# A fitted model's guesses for real and hypothetical materials (not simulated directly)

| formula | space group | system | functional | result |
|---|---|---|---|---|
| Hf<sub>2</sub>B<sub>2</sub>N | P-6m2 | (30-31) slab | ML-r2SCAN meta-GGA | ΔE<sub>ads</sub>(CO) at the r²SCAN level -2.4 eV |
| AuPdZn2 | Pmmn | (001) surface | ML-BEEF-vdW, on RPBE's structures | BEEF-vdW oxygen adsorption energy E<sub>ads</sub> 1.0 eV |
| ScPbCu | P-62m | (11-21) surface | ML-RPBE | *CO adsorption energy ΔE from RPBE -1.2 eV |
| ScNb<sub>2</sub>Pd<sub>2</sub>Pt | P6mm | (21-31) slab | ML-RPBE | hydrogen adsorption energy calculated with the RPBE functional -0.7 eV |
| Zr4C2Br | R-3m | (0001) surface | an ML model of the study of adsorption in HSE06 (starting from r2SCAN's structures) | hydrogen adsorption energy calculated with the HSE06 hybrid functional -1.2 eV |
| rhombohedral NiPtCrNbO6 (11-23) surface | R-3, rhombohedral | - | an ML model of the study of adsorption in HSE06+D4 (starting from r2SCAN+rVV10's structures) | CO adsorption energy (HSE06+D4) -2.2 eV |
| Ca<sub>2</sub>Pt<sub>2</sub>Si | C2/c | (010) slab | an ML model of the study of adsorption in HSE06 (starting from r2SCAN's structures) | hydrogen adsorption energy calculated with the HSE06 hybrid functional -0.6 eV |
| Li2Te | Cmcm | (010) surface | an ML model of the study of adsorption in HSE06+D4 (starting from r2SCAN's structures) | CO adsorption energy (HSE06+D4) -0.3 eV |
| Cu<sub>3</sub>PdSi | P2<sub>1</sub>3 | (111) slab | ML-RPBE | hydrogen adsorption energy calculated with the RPBE functional -0.2 eV |
| Cr2GaC | P63/mmc | (10-13) surface | ML-RPBE | oxygen adsorption energy calculated with the RPBE functional -0.7 eV |
| CoInSn<sub>4</sub> | C2/c | (010) slab | ML-RPBE | *OH adsorption energy ΔE from RPBE 0.2 eV |
| NiRhPt<sub>6</sub> | P4/mmm | (110) slab | an ML model of the study of adsorption in HSE06+D4 (starting from r2SCAN's structures) | adsorption energy of hydrogen from HSE06 with the D4 dispersion correction -0.8 eV |
| Ti<sub>2</sub>TaNbC<sub>4</sub> | P2/m | (10-2) slab | an ML model of the study of adsorption in HSE06+D4 (starting from r2SCAN's structures) | adsorption energy of sulfur from HSE06 with the D4 dispersion correction -1.0 eV |
| Li8CdTl3 | Cm | (001) surface | ML-RPBE | *CO adsorption energy ΔE from RPBE -0.5 eV |
| FrTa(AsO4)2 | C2/m | (001) surface | an ML model of the study of adsorption in HSE06 (starting from r2SCAN's structures) | adsorption energy E<sub>ads</sub> of CO calculated with the HSE06 hybrid functional -0.1 eV |
| ZrIr<sub>2</sub>Sn<sub>2</sub> | I4/mmm | (001) slab | an ML model of the study of adsorption in HSE06 (starting from r2SCAN's structures) | hydrogen adsorption energy calculated with the HSE06 hybrid functional -0.1 eV |